Estimated by a model fitted to DFT

[surrogate r2SCAN+rVV10] tetragonal Hf3Ge(100) on top of cubic Ge(100) (remark: this method failed a lab check: work of separation): interface separation energy = 3.16 J m-2
[surrogate r2SCAN+rVV10] cubic CoSi2(110) on top of orthorhombic GeSe(001) (remark: this method failed a lab check: work of separation): interface separation energy = 1.06 J m-2
[surrogate r2SCAN+rVV10] orthorhombic Pd2B(101) on top of orthorhombic PtGe(001): interface separation energy = 2.29 J m-2
[surrogate r2SCAN+rVV10] hexagonal MnBi(10-10) on top of face-centered cubic Ag(110): interface separation energy = 1.42 J m-2